Rough figures, taken from calculations and perturbed at random.

[approximate r²SCAN (VASP, relaxed, k points: 6)] The shift of the electron barrier for B_Si at the a-Ti0.50Si0.50/Si contact (plane 3, site 1, 4 Si neighbours, sample 21) is about 0.65 eV.
This section concerns In-doped Cu at 650 K, whose segregation energy at the deepest site in approximate DFT-r2SCAN is about -1.2 eV.
The binding energy (positive if they attract) (between neutral defects) that approximate DFT-HSE06 assigns to a defect pair of substitutional Na on the Zn site and a H interstitial in zinc blende ZnS is 3.84 eV.
For a defect pair of substitutional N on the O site and a H interstitial in beta-Ga2O3 (C2/m), the approximate DFT-r2SCAN metastable transition level above valence band (+4/+3) is -0.5 eV.
Density functional theory with approximate DFT-HSE06 puts the segregation energy (from the interior of Si0.75Ge0.25) for Cu as an interstitial at the interface of Si on Si0.75Ge0.25(001) (1.66×10¹⁴ per cm²) (remark: the alloy is an ordered stand-in) at -0.1 eV.
The short answer is that the approximate DFT-r2SCAN top of the highest hop in which the guest moves for Ni-vacancy-assisted migration of Ni-site vanadium in Ni is about 0.4 eV.
